A fitted model's guesses for possibly hypothetical materials:

When P63/mmc Ru(0001) on Fdd2 Au2O3(110) is calculated with ML-r²SCAN+rVV10 with HSE06 band edges (remark: this method failed a lab check), the electron barrier is 1.26 eV.
When CrB-type NiB(110) on top of tetragonal Ba2PbO4(112) is calculated with ML-r²SCAN+rVV10 with HSE06 band edges (remark: this method failed a lab check), the electron barrier is -0.03 eV.
When tetragonal Zr9S2(001) on top of rhombohedral Ga2O3(01-12) is calculated with ML-r²SCAN+rVV10 with HSE06 band edges (remark: this method failed a lab check), the electron barrier is 0.50 eV.
We ran ML-r²SCAN+rVV10 with HSE06 band edges on Fd-3m TiW(100) [bcc (100)] on R-3m GaGeTe(0001) (remark: this method failed a lab check) and found that its electron barrier is 0.69 eV.
When hexagonal Nb4AlC3(0001) on top of orthorhombic YCuS2(101), fit 4 is calculated with ML-r²SCAN+rVV10 with HSE06 band edges (remark: this method failed a lab check), the electron barrier is 0.74 eV.
When cubic ScPt3(111) on top of cubic SiGe(110) is calculated with ML-r²SCAN+rVV10 with HSE06 band edges (remark: this method failed a lab check), the electron barrier is 0.77 eV.
When α-Al(111) on top of rhombohedral Ga7Te10(01-12) is calculated with ML-r²SCAN+rVV10 with HSE06 band edges (remark: this method failed a lab check), the electron barrier is 0.82 eV.
When P6/mmm VB2(10-11) on Pa-3 RuS2(100) is calculated with ML-r²SCAN+rVV10 with HSE06 band edges (remark: this method failed a lab check), the electron barrier is 0.10 eV.
We ran ML-r²SCAN+rVV10 with HSE06 band edges on orthorhombic AuSn4(010) on top of orthorhombic ScAlO3(100) (remark: this method failed a lab check) and found that its electron barrier is 2.44 eV.
We ran ML-r²SCAN+rVV10 with HSE06 band edges on hexagonal Mg(0001) on top of cubic GaP(111)B (remark: this method failed a lab check) and found that its electron barrier is 1.35 eV.
We ran ML-r²SCAN+rVV10 with HSE06 band edges on CaF2-type NiSi2(111) on top of rhombohedral LaCuO2(01-12) (remark: this method failed a lab check) and found that its electron barrier is 1.23 eV.
We ran ML-r²SCAN+rVV10 with HSE06 band edges on P63/mmc Ti2AlC(0001) on I4/mmm Li2CN2(101) (remark: this method failed a lab check) and found that its electron barrier is 1.39 eV.